Surrogate-model predictions

formula, symmetry, case, functional, result
wurtzite AlN, P63mc, La on Al's site next to interstitial N, ML-HSE06, E_bind (positive = bound) for La_Al⁺ + N_i²⁺ -> (La_Al-N_i)³⁺ 0.41 eV
baddeleyite-type hafnium(IV) oxide, -, O on the Hf site adjacent to a vacant O site, ML-predicted HSE06, E_bind (positive = bound) for O_Hf³⁻ + Vac_O⁰ -> (O_Hf-Vac_O)³⁻ 2.35 eV
hexagonal lanthanum sesquioxide, -, Li substitutional on La adjacent to an Y substitutional on La, ML-estimated HSE06, E_bind (positive = bound) for neutral defects 0.36 eV
4H-carborundum, "P63mc, No. 186", Cl substitutional on C adjacent to a Ti substitutional on Si, estimated HSE06, E_bind (positive = bound) for Fermi level in the middle of the gap 1.2 eV